Neural-network predictions for real and hypothetical materials (not calculations):

* monoclinic V2O5(001)/cubic GaP(110) interface: ML-r²SCAN+rVV10 (remark: this method failed a lab check) work of separation 0.68 J/m²
* orthorhombic Sb2Se3(101)/cubic RuSi(110) interface: ML-r²SCAN+rVV10 (remark: this method failed a lab check) work of separation 1.45 J/m²
* cubic Cu3Au(100)/cubic AcH2(111) interface: ML-r²SCAN+rVV10 (remark: this method failed a lab check) work of separation 2.15 J/m²
* fcc Cu(111)/rock-salt CdO(100) interface, fit 2: ML-r²SCAN+rVV10 (remark: this method failed a lab check) work of separation 1.44 J/m²